# Neural-network predictions for real and hypothetical materials (not simulated directly)

With ML-r2SCAN meta-GGA, we obtain for calcium stannate [R3c] a Debye temperature from the first moment of the phonon density of states of 656 K. Calculations on RhMg₂Ag [Pnma] with ML-r2SCAN meta-GGA yield a Debye temperature from the first moment of the phonon density of states of 333 K. With ML-r2SCAN meta-GGA, we obtain for AlCuGe₂S₆ [C2/c] a Debye temperature from the first moment of the phonon density of states of 455 K. Calculations on Cs₅SiP₃ [Pnma] with ML-r²SCAN+rVV10 yield a Debye temperature from the first moment of the phonon density of states of 252 K. Calculations on CaP2 [I4122] with ML-r2SCAN meta-GGA yield a Debye temperature from the first moment of the phonon density of states of 438 K. Calculations on C₁₉H₁₆N₂ [P-1] with ML-r²SCAN+rVV10 yield a Debye temperature from the first moment of the phonon density of states of 2153 K. Calculations on CaBa₂AsSb [P4/mmm] with ML-r²SCAN+rVV10 yield a Debye temperature from the first moment of the phonon density of states of 187 K. With ML-r²SCAN+U, we obtain for La2AlCrSe6 [C2/m] a Debye temperature from the first moment of the phonon density of states of 284 K. Calculations on Ga₃Nb [P-1] with ML-r²SCAN+rVV10 yield a Debye temperature from the first moment of the phonon density of states of 331 K. With ML-r²SCAN+rVV10, we obtain for Zn₂Be₂MgSe₅ [I-4] a Debye temperature from the first moment of the phonon density of states of 435 K. With ML-r2SCAN meta-GGA, we obtain for V₂LaGe₂ [C2/m] a Debye temperature from the first moment of the phonon density of states of 344 K. Calculations on TiSc₂B₄S [P-6m2] with ML-r2SCAN meta-GGA yield a Debye temperature from the first moment of the phonon density of states of 848 K. With ML-r2SCAN meta-GGA, we obtain for Sc₂Sr₂O₅ [Imma] a Debye temperature from the first moment of the phonon density of states of 587 K. Calculations on Ag₂YSi₂ [Pna2₁] with ML-r2SCAN meta-GGA yield a Debye temperature from the first moment of the phonon density of states of 343 K. With ML-r2SCAN meta-GGA, we obtain for AuInO₃ [P2₁/m] a Debye temperature from the first moment of the phonon density of states of 661 K. With ML-r²SCAN+U, we obtain for cobalt metastannate [P-1] a Debye temperature from the first moment of the phonon density of states of 673 K. With ML-r2SCAN meta-GGA, we obtain for NbTiAuCaO₆ [P2₁] a Debye temperature from the first moment of the phonon density of states of 632 K. Calculations on MgAs₂O₆ [Pmn2₁] with ML-r2SCAN meta-GGA yield a Debye temperature from the first moment of the phonon density of states of 875 K. Calculations on Bi₈Cr₉Mn₂Ca [P-3m1] with ML-r²SCAN+rVV10 yield a Debye temperature from the first moment of the phonon density of states of 245 K. With ML-r²SCAN+rVV10, we obtain for NbTaP₂S₆ [Pnnm] a Debye temperature from the first moment of the phonon density of states of 504 K. Calculations on CoCsF₆ [C2/m] with ML-r²SCAN+U yield a Debye temperature from the first moment of the phonon density of states of 542 K. With ML-r2SCAN meta-GGA, we obtain for dehydrated K-natrolite (Al₂K₂Si₃O₁₀) a Debye temperature from the first moment of the phonon density of states of 915 K. Calculations on BeSrH₄ [Cmc2₁] with ML-r2SCAN meta-GGA yield a Debye temperature from the first moment of the phonon density of states of 1564 K. With ML-r²SCAN+rVV10, we obtain for Ba4ScBi3Au2S12 [Cc] a Debye temperature from the first moment of the phonon density of states of 296 K. Calculations on Ni₆VGe [P4/mmm] with ML-r2SCAN meta-GGA yield a Debye temperature from the first moment of the phonon density of states of 388 K. Calculations on AgNaH₂ [I-4] with ML-r2SCAN meta-GGA yield a Debye temperature from the first moment of the phonon density of states of 947 K. With ML-r2SCAN meta-GGA, we obtain for CaSbAsO₆ [P-31c] a Debye temperature from the first moment of the phonon density of states of 792 K. With ML-r²SCAN+rVV10, we obtain for PtNiS₄ [P2/m] a Debye temperature from the first moment of the phonon density of states of 494 K. With ML-r2SCAN meta-GGA, we obtain for AcNpO4 [C2/c] a Debye temperature from the first moment of the phonon density of states of 552 K. Calculations on CrAlLa₂O₆ [C2/m] with ML-r²SCAN+U yield a Debye temperature from the first moment of the phonon density of states of 677 K. Calculations on AlRePd₂ [Fm-3m] with ML-r2SCAN meta-GGA yield a Debye temperature from the first moment of the phonon density of states of 309 K. Calculations on Co₃CaSrO₈ [Cm] with ML-r2SCAN meta-GGA yield a Debye temperature from the first moment of the phonon density of states of 754 K.